Estimates from a network trained on simulations for real and hypothetical materials (not first-principles results)

formula, symmetry, functional, elastic stiffness constant C12 [GPa]
Cu4MgRu2Be, R-3m, ML-DFT-r2SCAN, 132
FePtZn4, R-3m, ML-DFT-r2SCAN, 108
VMoAl2, P4mm, ML-DFT-r2SCAN, 100
Ba5AgIn4, P4/mmm, ML-DFT-r2SCAN, 18